Surrogate-model predictions

{"formula": "CaZrO₃(100) with a bcc W(110) overlayer", "xc": "surrogate r2SCAN+rVV10", "remark": "this method failed a lab check: work of separation", "work of separation [J/m²]": 2.21}